an ML model of a learned potential predicts that amorphous Ge20Sb22Ga5As53 has a density of 5.1 g/cm³.